formula	space group	functional	result
Ca₄Y₃Ag₇Au₇	I4̄m2	ML-DFT (r2SCAN)	plasma frequency 3.36 eV
ordered Pd₃Te₀.₅Se₀.₅	Amm2	ML-DFT (r2SCAN)	plasma frequency 3.71 eV
Tb3In4As3Ru5O15	P4/nmm	ML-DFT (r2SCAN)	plasma frequency 1.75 eV
Ba₂Cu₇Al₁₂	P6̄	ML-DFT (r2SCAN)	plasma frequency 3.73 eV
ZrHg	P4/mmm	ML-r2SCAN, from the Fermi surface	mean plasma frequency 4.99 eV
Sr₃Mg₆Zn₃Pd₈Au₄	R3̄m	ML-DFT (r2SCAN)	plasma frequency 4.31 eV
Hf₇AuN₂	P4/mmm	ML-DFT (r2SCAN)	plasma frequency 3.02 eV
Sr₃AuO₆	P2₁/c	ML-DFT (r2SCAN)	plasma frequency 0.67 eV
EuMg₂GePd	P4/nmm	ML-DFT (r2SCAN)	plasma frequency 3.60 eV
Sc3CoGa5	Amm2	ML-DFT (r2SCAN)	plasma frequency 2.57 eV
W₄SiC₂Sn	P6̄m2	ML-DFT (r2SCAN)	plasma frequency 5.03 eV
VPt₆Si₂	Fmmm	ML-DFT (r2SCAN)	plasma frequency 3.83 eV
Nb₄FeGe	P4/mcc	ML-DFT (r2SCAN)	plasma frequency 2.04 eV
Zr9Ge2N4	P-3c1	ML-DFT (r2SCAN)	plasma frequency 2.54 eV
Ba2CaTa2Ni3NO3	P4/nmm	ML-DFT (r2SCAN)	plasma frequency 3.17 eV
CeFe₃CoGe	P3m1	ML-DFT (r2SCAN)	plasma frequency 2.48 eV